Machine-learning estimates, not calculations

Task: estimate the estimated r2SCAN+rVV10 result for a film of LiTl(111) on Ta$_{2}$C(0001).
Answer: work per unit area to separate the interface into two free surfaces 2.56 J m⁻²

Task: estimate the estimated r2SCAN+rVV10 result for a film of Ti$_{3}$B$_{4}$(001) on TmMg(110).
Answer: work per unit area to separate the interface into two free surfaces 2.58 J m⁻²

Task: estimate the estimated r2SCAN+rVV10 result for a film of BaZrN$_{2}$(001) on PtGeSe(010).
Answer: work per unit area to separate the interface into two free surfaces 0.74 J m⁻²

Q: What does estimated r2SCAN+rVV10 give for a film of NbB$_{2}$(0001) on Pd$_{7}$Se$_{4}$(010)?
A: The work per unit area to separate the interface into two free surfaces is 4.07 J m⁻².

Q: What does estimated r2SCAN+rVV10 give for a film of Bi$_{3}$Se$_{4}$(0001) on Bi$_{2}$TeO$_{6}$(010) (remark: this method failed a lab check: work of separation)?
A: The work per unit area to separate the interface into two free surfaces is 0.32 J m⁻².

Q: What does estimated r2SCAN+rVV10 give for a film of MoB(001) on SrNb$_{4}$O$_{6}$(001)?
A: The work per unit area to separate the interface into two free surfaces is 1.45 J m⁻².

Task: estimate the estimated r2SCAN+rVV10 result for P63/mmc NiSb(10-11) on Fm-3m TiN(100).
Answer: work per unit area to separate the interface into two free surfaces 1.96 J m⁻²

Task: estimate the estimated r2SCAN+rVV10 result for a film of Cr$_{3}$C$_{2}$(001) on NbIr(110).
Answer: work per unit area to separate the interface into two free surfaces 5.74 J m⁻²

Task: estimate the estimated r2SCAN+rVV10 result for a film of YSe(100) on ScPt(111).
Answer: work per unit area to separate the interface into two free surfaces 1.9 J m⁻²

Q: What does estimated r2SCAN+rVV10 give for I4/mmm Hf3Te2(001) on P63/mmc Ti3AlC2(0001)?
A: The work per unit area to separate the interface into two free surfaces is 2.24 J m⁻².

Task: estimate the estimated r2SCAN+rVV10 result for a film of WSe$_{2}$(0001) on Sb$_{2}$TeSe$_{2}$(0001).
Answer: work per unit area to separate the interface into two free surfaces 0.28 J m⁻²

Q: What does estimated r2SCAN+rVV10 give for Pm-3m ErMg(111) on P63/mmc K3Bi(0001) (remark: this method failed a lab check: work of separation)?
A: The work per unit area to separate the interface into two free surfaces is 0.77 J m⁻².

Task: estimate the estimated r2SCAN+rVV10 result for P42/n Zr3Si(110) on I4/mmm BaO2(001) (remark: this method failed a lab check: work of separation).
Answer: work per unit area to separate the interface into two free surfaces 7.4 J m⁻²

Task: estimate the estimated r2SCAN+rVV10 result for a film of KNdTe$_{2}$(10-11) on Mg$_{3}$Sb$_{2}$(01-11).
Answer: work per unit area to separate the interface into two free surfaces 0.68 J m⁻²

Task: estimate the estimated r2SCAN+rVV10 result for P-6m2 MoP(10-10) on F-43m AlP(110) (remark: this method failed a lab check: work of separation).
Answer: work per unit area to separate the interface into two free surfaces 1.33 J m⁻²

Task: estimate the estimated r2SCAN+rVV10 result for a film of SrGa$_{2}$Te$_{4}$(110) on rhombohedral InSe(0001).
Answer: work per unit area to separate the interface into two free surfaces 0.16 J m⁻²

Q: What does estimated r2SCAN+rVV10 give for Fm-3m ThN(100) on Pnma PtSi(011)?
A: The work per unit area to separate the interface into two free surfaces is 2.67 J m⁻².

Task: estimate the estimated r2SCAN+rVV10 result for a film of MoP(10-10) on Ti(10-10).
Answer: work per unit area to separate the interface into two free surfaces 4.67 J m⁻²

Task: estimate the estimated r2SCAN+rVV10 result for a film of SrO(100) on LaTaO$_{4}$(001).
Answer: work per unit area to separate the interface into two free surfaces 1.24 J m⁻²

Task: estimate the estimated r2SCAN+rVV10 result for a Li(110) coating on rutile-type TiO$_{2}$(101) (remark: this method failed a lab check: a work of adhesion's change between two substrates).
Answer: reversible work per unit area to separate the interface into two free surfaces 2.07 J m⁻²

Task: estimate the estimated r2SCAN+rVV10 result for a film of SrSn(001) on BaAg$_{2}$(121).
Answer: work per unit area to separate the interface into two free surfaces 1.29 J m⁻²

Task: estimate the estimated r2SCAN+rVV10 result for an Au(111) coating on ZrSi(210) (remark: this method has passed no lab check, and failed one on pairs that react).
Answer: reversible work per unit area to separate the interface into two free surfaces 2.52 J m⁻²

Q: What does estimated r2SCAN+rVV10 give for a film of Cu(111) on SrCaGe(100) (remark: this method failed a lab check: work of separation)?
A: The work per unit area to separate the interface into two free surfaces is 1.21 J m⁻².

Q: What does estimated r2SCAN+rVV10 give for a film of FeSe$_{2}$(101) on ZnGa$_{2}$O$_{4}$(100)?
A: The work per unit area to separate the interface into two free surfaces is 1.51 J m⁻².

Task: estimate the estimated r2SCAN+rVV10 result for a film of Os(10-11) on Co$_{3}$O$_{4}$(111) (remark: this method failed a lab check: work of separation).
Answer: work per unit area to separate the interface into two free surfaces 3.43 J m⁻²

Task: estimate the estimated r2SCAN+rVV10 result for a film of α-W(100) on hexagonal MoTe$_{2}$(0001) (remark: this method failed a lab check: work of separation).
Answer: work per unit area to separate the interface into two free surfaces 1.79 J m⁻²

Q: What does estimated r2SCAN+rVV10 give for a film of Zr$_{5}$Al$_{3}$C(0001) on MgCu$_{2}$(111)?
A: The work per unit area to separate the interface into two free surfaces is 3.45 J m⁻².

Task: estimate the estimated r2SCAN+rVV10 result for a film of WTe$_{2}$(001) on NaBr(100) (remark: this method failed a lab check: work of separation).
Answer: work per unit area to separate the interface into two free surfaces 0.21 J m⁻²

Task: estimate the estimated r2SCAN+rVV10 result for a film of Bi$_{2}$Ru$_{2}$O$_{7}$(111) on LiGa(111).
Answer: work per unit area to separate the interface into two free surfaces 2.24 J m⁻²

Q: What does estimated r2SCAN+rVV10 give for a film of InGaAs$_{2}$(001) [zincblende (100)] on BaSnO$_{3}$(100)?
A: The work per unit area to separate the interface into two free surfaces is 1.46 J m⁻².

Q: What does estimated r2SCAN+rVV10 give for a film of NdPO$_{4}$(001) on cubic ZrO$_{2}$(111)?
A: The work per unit area to separate the interface into two free surfaces is 1.18 J m⁻².

Task: estimate the estimated r2SCAN+rVV10 result for a film of ZrW$_{2}$(100) on ilmenite-type CaSnO$_{3}$(10-14) (remark: this method failed a lab check: work of separation).
Answer: work per unit area to separate the interface into two free surfaces 2.72 J m⁻²